| Crystal | Symmetry | Theory | Effective mass of the hole polaron [m_e] |
|---|---|---|---|
| La2O3 (lanthanum sesquioxide) | No. 159 | ML-r²SCAN | 6.3 |